Predictions of a model fitted to DFT:

LiAl2SbO6 (R3)
functional: ML-r2SCAN
bulk modulus: 187 GPa

C2S3O8F8 (P-42_1m)
functional: ML-r2SCAN+rVV10
bulk modulus: 10.9 GPa

Fe3Si4O12 (P1)
functional: ML-r2SCAN+U+rVV10
bulk modulus: 64 GPa

Cu2CoGa (P-3m1)
functional: ML-r2SCAN
bulk modulus: 153 GPa

Pt2PdGa (Fm-3m)
functional: ML-r2SCAN+rVV10
bulk modulus: 226 GPa

MgZnGa4 (Pmmm)
functional: ML-r2SCAN
bulk modulus: 61 GPa

Na3Np2Mn5Cr2Te18 (C2/m)
functional: ML-r2SCAN+D4
bulk modulus: 29.7 GPa

Nb2Rh2GaSb (I-42d)
functional: ML-r2SCAN+rVV10
bulk modulus: 179 GPa